ML-r2SCAN+U gives La4Cu3O10 in I4/mmm a 66 component of the elastic stiffness tensor in Voigt notation of 95.8 GPa.